AuVPt4 (space group F-43m) / ML-DFT (r2SCAN) / spin polarisation of current: -2 %